At the ML-HSE06, on the structure from r2SCAN+U level, Gd2OS2 (space group P2_1/c, No. 14) shows an optical dielectric constant of 5.59. At the ML-r2SCAN+D4 level, niobium monotelluride (space group R-3m, No. 166) shows a G-modulus of 20.8 GPa.